- hexagonal YPd3Al2 (P63/mmc): ML-PBEsol resistivity ρ at 300 K 11.4 μΩ-cm
- triclinic BaSrCaV2O8 (P1): ML-r²SCAN average electron effective mass 5.5 m₀
- hexagonal Cu6AlSi (P-6m2), (10-10) surface: an ML model of the study of adsorption in HSE06 (starting from r2SCAN's structures) ΔE_H* (HSE06) -0.35 eV
- SrCrCoOsO7 (P312), (0001) surface: ML-r²SCAN specific surface energy 0.88 J/m²
- orthorhombic BaAgAsO4 (Cmcm): ML-r²SCAN ε_inf 3.50
- Ba2Ga5As5 (Pnma): ML-r2SCAN and r2SCAN+rVV10 ε_inf 13.1
- rhombohedral BIrSeS (R32): ML-r2SCAN+rVV10, without spin-orbit coupling, averaged at 300 K, over all directions direction-averaged hole mass 0.64 m₀
- V10Cr3SnC5 (Pm-3m), (100) surface: ML-r²SCAN vacuum work function 4.04 eV